K4Ti3S14 [C2/c], (110) surface, from the bulk band edges by ML-r2SCAN => ionization potential (IP) 4.62 eV